crystal & space group & system & method & result \\
\hline
rhombohedral Pt$_{2}$Sc$_{2}$O$_{7}$ & R-3 & - & ML-r2SCAN & electron Frohlich coupling 1.9 \\
tetragonal Rb$_{3}$Hf$_{4}$Ag$_{3}$Se$_{11}$ & P4/mbm & calculated at 300 K & ML-r²SCAN+rVV10 & median free path (heat carriers) 14 nm \\